Rough figures, taken from calculations and perturbed at random.

The approximate DFT-r2SCAN metastable (0/+1) CTL above the VBM for the V_In–V_O center in cubic In2O3 is 0.34 eV.
Checked the approximate r²SCAN+rVV10 with HSE06 band edges E_c(MoS2) - E_c(Al4SiC4) for P63/mmc MoS2(0001) on P63mc Al4SiC4(10-10) and got about 0.0 eV.
We consider W migration by the interstitial mechanism in LiTaO3 (R3c, rhombohedral, charge +6) (remark: In r2SCAN a form with the displaced host atom further from the guest, or the host further rearranged, lies up to 0.2 eV below the lowest compact form; In r2SCAN the search met a form with two or more host atoms on other elements' sites, 3.4 eV under the path's top; The lowest form's or the saddle's largest moves, in the smaller cell and then in HSE06, add up to over 0.8 Å, so HSE06's value is less sure), for which the approximate DFT-r2SCAN energy barrier for three-dimensional migration is about 4.76 eV.
The approximate HSE06 + SOC data give the E_c(MgS0.1875Se0.8125) - E_c(InP) for an InP/MgSSe (81.25% Se) heterostructure, (110) orientation, at the in-plane lattice constant of InP (remark: this method failed a lab check: barrier for electrons) as 1.02 eV.
The entry for ZrRh3 on a c-BN(001) substrate (remark: this method failed its lab check) records the approximate r²SCAN with HSE06 band edges Schottky barrier height for holes as 2.5 eV.
We consider a Σ13(320) grain boundary in Mo with vacancies at both the loose site and the tight site, for which the approximate r²SCAN (Ansatz, on a learned potential's structure, mesh ang: 32, relaxed ang: 6.5) segregation energy per defect is -1.85 eV.
The approximate DFT-r2SCAN functional places the upper bound on the 3D migration barrier for migration of the silicon interstitial in ZrO2 (P2_1/c, monoclinic, charge state +4) at 3.38 eV.
The approximate HSE06 + SOC E_c(Hg0.25Cd0.625Mg0.125Se0.625Te0.375) - E_c(Zn0.4375Cd0.5Mg0.0625S0.125Te0.875) for a Zn0.4375Cd0.5Mg0.0625S0.125Te0.875/Hg0.25Cd0.625Mg0.125Se0.625Te0.375 heterostructure, (110) orientation, at the in-plane lattice constant of GaSb is -0.8 eV.
If approximate DFT-HSE06 is used for N replacing Ge or Si at the interface between Si0.5Ge0.5 and the Si(111) substrate (areal density 1.95 × 10¹⁴ cm⁻²) (remark: another sort of site lies lower; the alloy is an ordered stand-in), the resulting interface segregation energy E_seg with respect to bulk Si is -0.15 eV.
The W_ad (unrelaxed) obtained with approximate r²SCAN+rVV10 for monolayer PtS2 contacted by Ti(11-20) (remark: the sheet didn't stay whole) is about 10.30 J/m2.
Our approximate DFT-HSE06 estimate of the migration energy in the (0 0 1) plane for migration of the fluorine interstitial in SiC (P6_3mc, 4H, charge state -1) is 2.12 eV.
